Surrogate-model predictions for possibly hypothetical materials (not simulated directly):

Ac$_{3}$K$_{3}$PaS$_{8}$ (R$\bar{3}$m, #166) | ML-HSE06 | predicted band gap: 2.23 eV
H$_{7}$Mg$_{2}$NaRu (P6$_{3}$/mmc, #194) | ML-HSE06 | predicted band gap: 4.50 eV
BiCa$_{4}$CsF$_{16}$Rb$_{4}$ (Cmm2, #35) | ML-DD-RSH-CAM with spin-orbit coupling | predicted band gap: 9.12 eV
LuScP2 (P4/mmm) | ML-HSE06 | predicted band gap: 0.00 eV
ZnAlSbTe (Pmmm) | an ML model of an optimally tuned hybrid with spin-orbit coupling | predicted band gap: 1.50 eV
O$_{8}$P$_{2}$SnSrZn (P$\bar{1}$, #2) | ML-HSE06 | predicted band gap: 4.74 eV
ZnTi3O7 (P-1) | ML-HSE06 | predicted band gap: 4.10 eV
AcCsMgTe$_{3}$ (P2$_{1}$/m, #11) | ML-HSE06 | predicted band gap: 2.49 eV
S$_{10}$Se$_{2}$Sn$_{3}$Zn$_{3}$ (P1, #1) | ML-HSE06 | predicted band gap: 1.77 eV
InNaP$_{2}$ (P$\bar{4}$2$_{1}$m, #113) | ML-G0W0 with spin-orbit coupling | predicted band gap: 1.85 eV
B$_{13}$Sb$_{3}$ (P1, #1) | ML-HSE06 | predicted band gap: 2.18 eV
CdCl$_{2}$F$_{2}$Rb$_{2}$ (I4/mmm, #139) | ML-HSE06 | predicted band gap: 5.35 eV
Ag2HgSiTe4 (Pc) | ML-HSE06 | predicted band gap: 1.21 eV
Fe7Ni14S48 (I4132) | ML-HSE06 | predicted band gap: 0.00 eV
PdSe$_{5}$Y$_{6}$ (C2/m, #12) | ML-HSE06 | predicted band gap: 0.00 eV
C8H10KNO6S (P-1) | ML-HSE06 | predicted band gap: 3.88 eV
Ga$_{3}$Pt$_{5}$ (Cmmm, #65) | ML-HSE06 | predicted band gap: 0.00 eV
CrCuF$_{3}$ (P$\bar{1}$, #2) | ML-HSE06 | predicted band gap: 1.86 eV
BrInO$_{3}$Sr$_{2}$ (P4/nmm, #129) | ML-HSE06 | predicted band gap: 3.52 eV
Cu$_{2}$O$_{4}$Sc (I4$_{1}$/a, #88) | ML-HSE06 | predicted band gap: 1.73 eV
Mo$_{3}$Nb$_{5}$O$_{20}$ (P1, #1) | ML-HSE06 | predicted band gap: 1.32 eV
Ag$_{2}$NaSbSe$_{4}$ (I$\bar{4}$, #82) | ML-HSE06 | predicted band gap: 1.08 eV
CoCr$_{4}$InSe$_{8}$ (R3m, #160) | ML-HSE06 | predicted band gap: 0.35 eV
La2(SO4)3 (C2/c) | ML-HSE06 | predicted band gap: 7.34 eV
Ba4OF6 (P63mc) | ML-HSE06 | predicted band gap: 5.38 eV
Cr$_{2}$Mg$_{2}$S$_{5}$ (P4/n, #85) | ML-HSE06 | predicted band gap: 2.02 eV
As$_{2}$CaSn (C2/c, #15) | ML-GW (G0W0@r2SCAN) | predicted band gap: 1.25 eV
Hg$_{4}$O$_{4}$Si (P4$_{2}$/mmc, #131) | ML-HSE06 | predicted band gap: 2.04 eV
CuLaO$_{6}$Pt (P$\bar{3}$1c, #163) | ML-HSE06 | predicted band gap: 0.97 eV
AlAsS3 (Pnma) | ML-HSE06+D3 | predicted band gap: 1.95 eV
Mg5Zr6Si4Te15 (Pmmm) | ML-HSE06 | predicted band gap: 0.00 eV
Zr5C4 (P-1) | ML-HSE06 | predicted band gap: 0.00 eV